ML-r2SCAN gives Li2B29 [Pbam] a shear modulus of 158 GPa.

ML-r2SCAN+rVV10 with HSE06 band edges predicts that Al on Sn's site in SnSe2 [P-3m1] (remark: further charges may be stable) has a transition level above valence band (0/-1) of 0.39 eV.

ML-HSE06 predicts that amorphous Sb60Mg40 oxide (remark: a learned potential made the glass) has an estimated gap with tail states of 3.82 eV.

ML-r2SCAN gives orthorhombic manganese aluminum silicide (Mn3AlSi5) [Cmcm] a shear modulus of 129 GPa.